Machine-learning estimates, not calculations

At the ML-r2SCAN+rVV10 level, sodalite-type Ca4Al6O13(100) on top of rhombohedral Ba2BiSbO6(01-12) shows an interface separation energy of 1.12 J/m².